Estimated by a model fitted to DFT

When a nearest-neighbor pair of a Na atom at an interstitial site and substitutional S on the O sublattice in monoclinic ZrO2 is calculated with ML-predicted HSE06, the binding energy (attraction positive) for S_O(0) + Na_i(0) → S_O–Na_i(0) is 0.3 eV.
When the Ca_In-Na_i pair in bixbyite In2O3 is calculated with ML-HSE06, the binding energy (positive if they attract) (between neutral defects) is 2.55 eV.